Estimated by a model fitted to DFT

Formula; Symmetry; Case; Method; Remark; Result
wurtzite AlN; -; nearest-neighbor pair of substitutional Te on the N sublattice and substitutional Si on the Al sublattice; ML-predicted HSE06; shallow levels aren't counted; (+1/0) level measured from the valence band maximum 4.31 eV
β-Si3N4; -; Cd_Si-N_i complex; ML-predicted HSE06; -; fixed-charge binding energy (q = +2) 2.16 eV
silicon; -; Fe atom occupying a Si site next to interstitial C; estimated HSE06; -; binding energy for all-neutral constituents 1.19 eV
zinc-blende CdTe; -; hafnium atom occupying a cadmium site beside germanium at a cadmium site; estimated HSE06; -; complex binding energy with E_F at the conduction band's bottom 0.29 eV
Y2O3; Ia-3; +3 state of interstitially diffusing Cl, bixbyite; ML-predicted r2SCAN; -; migration enthalpy 2.07 eV
alpha-SnO; P4/nmm; Ti at a site normally held by Sn as a nearest neighbour of a single Zn atom replacing Sn; ML-HSE06; -; binding energy of the -2 complex 0.03 eV
α-quartz SiO2; -; As_O-Lu_Si pair; surrogate HSE06; -; pair binding energy for a Fermi level at the conduction band's bottom -0.79 eV
cubic In2O3; -; C on In's site next to a vacancy of O; ML-HSE06; -; Fermi-level-dependent binding energy at the host's own trapped hole's level 0.54 eV
alpha-Al2O3; -; Zn occupying one Al site immediately neighbouring the Sn-on-Al substitution; surrogate HSE06; shallow levels aren't counted; energy of the +2/+1 transition below the conduction band bottom 7.96 eV
zinc-blende AlAs; F-43m; interstitial Ni atom and the Be_i defect side by side; ML-predicted HSE06; shallow levels aren't counted; thermodynamic +2/0 level above the valence band 1.07 eV
beta-Ga2O3; -; Si on Ga's site next to interstitial F; surrogate HSE06; shallow levels aren't counted; +1/0 ionization level above the VBM 0.94 eV
GeO2; P42/mnm; interstitial nitrogen diffusion, rutile, charge 0; surrogate HSE06; -; migration energy 1.43 eV
HfO2; Pca21; Mo_Hf substitutional defect adjacent to the Ta_Hf substitutional defect; ML-predicted HSE06; shallow levels aren't counted; ε(-7/-8) − E_V 5.92 eV
HfZrO4; Pc; single Ga atom replacing Zr in the first coordination shell of the Si_Hf substitutional defect, an ordered alloy; ML-predicted HSE06; shallow levels aren't counted; thermodynamic +2/+1 level above the valence band 0.55 eV
zinc-blende InP; F-43m; arsenic on the phosphorus site paired with gallium in place of one phosphorus atom; estimated HSE06; -; binding energy of the pair in charge state -2 0.01 eV
rutile (TiO2); -; Nb on Ti's site next to P on Ti's site; ML-predicted HSE06; -; binding energy, neutral complex from neutral partners 0.29 eV
sinoite (Si2N2O); -; substitutional Ta on the Si sublattice beside F substituting for O; estimated HSE06; -; binding energy associated with F_O(-1) + Ta_Si(0) → F_O–Ta_Si(-1) 1.3 eV
Ge; -; P on the Ge site paired with a Ge vacancy in charge state +1, diamond-cubic; ML-estimated r2SCAN; -; migration barrier 1.31 eV
zinc-blende ZnS; -; As substituting S and migrating via a S vacancy, q = +1; ML-predicted r2SCAN; -; kinetic barrier to long-range diffusion 1.98 eV
c-BN; -; complex of barium at a boron site and the boron vacancy; estimated HSE06; -; energy lowering upon pairing, Ba_B(-1) + v_B(-3) → Ba_B–v_B(-4) 0.25 eV
diamond; -; nearest-neighbor pair of a N_i interstitial and an extra, interstitial H atom; surrogate HSE06; shallow levels aren't counted; transition level above valence band (0/-1) 4.67 eV
wurtzite ZnO; P63mc; B_Zn-Be_i complex; estimated HSE06; shallow levels aren't counted; +3/+1 charge-state transition energy above the VBM 2.24 eV
monoclinic ZrO2; -; Mn_Zr-N_O pair; estimated HSE06; shallow levels aren't counted; transition level above valence band (+2/0) 2.2 eV
4H-SiC; P63mc; nearest-neighbour configuration of the O_C substitutional defect and Se occupying one C site; estimated HSE06; shallow levels aren't counted; +2/+1 level relative to the VBM 2.55 eV